Ga₅B₂P in I4/mcm, No. 140 / ML-r2SCAN meta-GGA / formation energy: 0.09 eV per atom
Mo on 3C-SiC(100) / ML-r²SCAN with HSE06 band edges (remark: this method failed a lab check) / electron barrier: 0.51 eV
PbBi25MnTiSe18S3 in P1, (001) surface / ML-r²SCAN+rVV10 / surface energy: 0.29 J/m²
La₂Zn₄AgGe₃ (lanthanum zinc silver germanide) in P4mm, No. 99 / ML-r2SCAN meta-GGA / bulk modulus: 83 GPa
In₂GeF₆ in P3̄m1, No. 164 / ML-r2SCAN meta-GGA / hole mass: 2.82 m_e
intermetallic Sr₂ZnSn₃ in P6₃/mmc, No. 194 / ML-r2SCAN meta-GGA / plasma frequency: 1.10 eV
TaC on AlN(0001) / ML-r2SCAN meta-GGA / interface energy: 1.76 J/m²
La₂(HPO₃)₃ in Pnma, No. 62 / ML-r2SCAN meta-GGA / electronic permittivity by r2SCAN: 2.97
a-Co₈₃Ti₁₁N₆ / ML-r2SCAN meta-GGA (remark: a learned potential made the glass) / formation energy: 0.00 eV/atom
SrClF in P4/nmm, No. 129, O_F defect / ML-HSE06 hybrid DFT (remark: further charges may be stable) / transition level above valence band (+1/0): 1.81 eV
bilayer Ca₂CuO₂Br₂ / ML-r²SCAN+rVV10 (remark: this method failed a lab check) / work of separation: 0.274 J/m²
CrZr₁₅O₆N₁₈ in R3, No. 146 / ML-r2SCAN meta-GGA / formation energy: -2.09 eV per atom